Machine-learning estimates, not calculations

cubic Nb3Pt(110)/ferroelectric orthorhombic HfO2(110) stack by ML-predicted r2SCAN+rVV10 (remark: this method failed a lab check: work of separation) → work of separation 2.99 J/m2
P63/mmc Co(0001) on P21/m ZrSe3(001) by ML-predicted r2SCAN+rVV10 (remark: this method failed a lab check: work of separation) → work of separation 1.41 J/m2
rhombohedral Ni3S2(10-11)/cubic SrTl(100) stack by ML-predicted r2SCAN+rVV10 → work of separation 2.12 J/m2